Rough figures, taken from calculations and perturbed at random

compound, symmetry, system, theory, remark, result
Al2O3, C2/m, "vacancy-mediated F_O (V_O partner) with charge +3, θ-phase", approximate r2SCAN, "The guest and the vacancy have formal charges of one sign, so they may repel, and be kept together only by the definition", migration energy (along [0 1 0]) 1.11 eV
zircon-type ZrSiO4, -, nearest-neighbour configuration of one H atom in an interstitial position and the P_Si substitutional defect, approximate HSE06, -, stabilization energy of the pair in P_Si(+1) + H_i(-1) → P_Si–H_i(0) 0.61 eV